Estimates for ideal, clean interfaces

Crystal & Functional & Remark & Work of separation [J/m²] \\
\hline
TaRu (111)/Ta3B2 (111) interface & surrogate r²SCAN+rVV10 & - & 4.8 \\
KDyS2 (10-14)/PbBrF (001) interface & surrogate r²SCAN+rVV10 & - & 0.5 \\
I4/mmm Pt2Si(100) on Pm-3m NiAl(110) & surrogate r²SCAN+rVV10 & - & 3.48 \\
Ir2P (110)/V3S (110) interface & surrogate r²SCAN+rVV10 & - & 3.65 \\
CuAu(101) on BiOCl(001) (matlockite structure) & surrogate r²SCAN+rVV10 & this method failed a lab check: a work of adhesion's change between two substrates & 0.43 \\
MoO3 (100)/La2Zr2O7 (110) interface & surrogate r²SCAN+rVV10 & - & 0.42 \\
Cd (0001)/V2C (010) interface & surrogate r²SCAN+rVV10 & - & 2.17 \\
V (110)/LaScO3 (010) & surrogate r²SCAN+rVV10 & this method failed a lab check: a work of adhesion's change between two substrates & 2.21 \\
P4mm BaTiO3(100) on R-3c GaF3(10-14) & surrogate r²SCAN+rVV10 & - & 1.16 \\
YIr2 (100)/ZrGe2 (010) interface & surrogate r²SCAN+rVV10 & - & 4.14 \\
P4132 Ta3Al2C(110) on P42/mnm MoO2(001) & surrogate r²SCAN+rVV10 & - & 3.21 \\
NiSi (111)/Cr (100) interface & surrogate r²SCAN+rVV10 & - & 3.85 \\
YP (100)/ScSi (001) interface & surrogate r²SCAN+rVV10 & - & 1.13 \\
InGaP2 (100) [zincblende (110)]/LaCuOS (102) interface & surrogate r²SCAN+rVV10 & - & 0.88 \\
triclinic HfZrO4 (001) [baddeleyite (001)]/SrCO3 (101) interface & surrogate r²SCAN+rVV10 & - & 1.02 \\
Al (100)/monoclinic MoO2 (010) interface & surrogate r²SCAN+rVV10 & - & 2.46 \\
HfSi2 (001)/CaAg (001) interface & surrogate r²SCAN+rVV10 & - & 1.79 \\
Mo (110)/TlSbTe2 (0001) interface & surrogate r²SCAN+rVV10 & this method failed a lab check: work of separation & 0.87 \\
P63mc BeO(11-20) on F-43m Li2AgSb(110) & surrogate r²SCAN+rVV10 & - & 0.57 \\
P21/c NdPO4(010) on P63/mmc GaSe(0001) & surrogate r²SCAN+rVV10 & - & 0.23 \\
Y4C5 (100)/WC (10-10) interface & surrogate r²SCAN+rVV10 & - & 2.27 \\
LaSn3 (100)/Pd (111) interface & surrogate r²SCAN+rVV10 & - & 3.44 \\
Pnma Sb2Se3(100) on F-43m CdTe(110) & surrogate r²SCAN+rVV10 & - & 0.21 \\
NiTe2 (0001)/YPtSb (100) interface & surrogate r²SCAN+rVV10 & this method failed a lab check: work of separation & 1.09 \\